{"formula": "C4H8I3WO2", "sg": "P-1", "xc": "ML-r²SCAN+rVV10", "rate of change of the band gap with pressure [meV/GPa]": -59}
{"formula": "MgTa₄Cd₂O₁₁", "sg": "P2/c", "xc": "ML-DFT (r2SCAN)", "density-of-states mass of conduction electrons [m₀]": 2.6}